Machine-learning estimates for possibly hypothetical materials

- junction between In0.4375Ga0.5625As0.625P0.375 and In0.125Ga0.875As0.8125P0.1875, coherently strained to (001)-oriented GaAs: ML-HSE06 + SOC (remark: this method failed a lab check) conduction band offset of In0.125Ga0.875As0.8125P0.1875 with respect to In0.4375Ga0.5625As0.625P0.375 0.10 eV
- nickel monoaluminide (110) on Sr-ended strontium hafnate (010) (orthorhombic perovskite type): ML-r2SCAN+rVV10 with HSE06 band edges ΦBn 2.05 eV
- germanium(100) covered by HfNi2Si2: ML-r2SCAN with HSE06 band edges (remark: this method failed a lab check) ΦBn 0.61 eV
- BiS4ScZn (space group R3m): ML-DFT-r2SCAN r2SCAN-calculated ε_inf 7.80
- Pnma YScO3(110) on Pnma NiGe(001): ML-r2SCAN+rVV10 (remark: this method failed a lab check) work of separation W_sep 1.58 J m⁻²
- ZnLa deposited on a-HfSiO4: ML-DFT-r2SCAN (remark: a learned potential made the glass; this method failed a lab check) EWF 3.70 eV
- N4NbZr4 (space group I4/m): ML-DFT-r2SCAN bulk modulus 231 GPa
- hexagonal cadmium sulfide (10-10)/silicon(100) heterointerface: ML-r2SCAN+rVV10 with HSE06 band edges valence band offset of CdS with respect to Si -1.35 eV
- SbScSe3(001) slab (space group P2_1/m): an ML model of the study of adsorption in HSE06 (starting from r2SCAN+rVV10's structures) HSE06 ΔE_ads(H) 1.24 eV
- Mo2NNb2O4 (space group Pc): ML-DFT-r2SCAN bulk modulus 246 GPa
- junction between HgMgSe (Hg content 68.75%) and AlAsSb (Sb content 87.5%), coherently strained to (001)-oriented ZnTe: ML-HSE06 + SOC (remark: this method failed a lab check) valence band offset of Hg0.6875Mg0.3125Se with respect to AlAs0.125Sb0.875 -0.76 eV
- a-Ti0.38La0.25Zr0.24Nb0.13O1.94: ML-r2SCAN+rVV10 (remark: a learned potential made the glass) density (d) 5.12 g/cc
- Er3CuSnS7 (space group P63), In on Sn's site: ML-DD-RSH-CAM (remark: further charges may be stable; 4f levels left out) (0/-) level relative to the valence band maximum 0.66 eV
- As2Ca2CrIr2O2 (space group I4/mmm): ML-DFT-HSE06 estimated bandgap energy 0.00 eV
- B9C3F15 (space group R-3): ML-DFT-r2SCAN bulk modulus 10.8 GPa
- B2 ZnZr: ML-DFT-r2SCAN (remark: without LO-TO splitting) top zone-centre optical mode 188 cm^-1
- Cu2Si2Zr (space group I4/mmm), (Cu_Si + Si_Cu) defect complex, charge: 0: ML-DFT-r2SCAN swap energy ΔE_swap for two nearby atoms 1.44 eV
- a-Zr0.82Sc0.14B0.04O1.91: ML-r2SCAN+rVV10 (remark: a learned potential made the glass) density (d) 5.23 g/cc
- Mg2Mo2V(10-11) slab (space group R-3m): ML-DFT-r2SCAN work function Φ 3.70 eV
- ordered GaSb1.875As1.125 (space group Cmcm): ML-r2SCAN, quasi-harmonic to first order direction-averaged linear expansion coefficient αL(300 K) computed with the r2SCAN functional 6.9 ppm/K
- amorphous W21Sb22S21Se36: ML-r2SCAN+rVV10 (remark: a learned potential made the glass) density (d) 6.05 g/cc
- ordered InGeSiSb0.25P0.75 (space group C2/m): ML-DFT-r2SCAN r2SCAN-calculated ε_inf 13.3
- BaCdSi (space group P63mc), (11-20) surface: ML-r2SCAN+rVV10 γ_surf 0.83 J m⁻²
- Cl2K2ORb2 (space group I4/mmm): ML-r2SCAN+rVV10 (remark: without LO-TO splitting) top zone-centre optical mode 312 cm^-1
- NaSrGaO3 (space group Pna21): ML-DFT-r2SCAN rigidity modulus 37.4 GPa
- Cd3Ni2O7Te2 (space group Fm-3m): ML-r2SCAN, quasi-harmonic to first order direction-averaged linear expansion coefficient αL(300 K) computed with the r2SCAN functional 10.5 ppm/K
- junction between gallium antimonide and In0.375Ga0.625As0.875Sb0.125, coherently strained to (001)-oriented InAs: ML-HSE06 + SOC (remark: this method failed a lab check) conduction band offset of In0.375Ga0.625As0.875Sb0.125 with respect to GaSb -0.81 eV
- AsCoLaO5(010) slab (space group P-1), from the bulk band edges: ML-DFT-HSE06 ionization energy 6.98 eV
- AuGa6Sn (space group P-1): ML-DFT-r2SCAN heat of formation 0.02 eV atom⁻¹
- AgCl6Cs2Gd (space group Fm-3m): ML-r2SCAN+rVV10 electron effective mass m* 10.5 mₑ
- Ba2IrO6Sr(100) slab (space group Fm-3m), from the bulk band edges: ML-DFT-HSE06 ionization energy 4.61 eV
- Fm-3m Co2MnAl(110) on R-3m NaInSe2(10-14): ML-r2SCAN+rVV10 with HSE06 band edges (remark: this method failed a lab check) ΦBn -0.07 eV